Estimates for ideal, clean interfaces

formula; theory; remark; ideal work of separation (W_sep) [J/m2]
cubic YPd3(100)/fcc Cu(111) stack; surrogate r2SCAN+rVV10; -; 3.24
hexagonal Be(0001)/tetragonal CuAlS2(103) stack; surrogate r2SCAN+rVV10; this method failed a lab check: work of separation; 1.29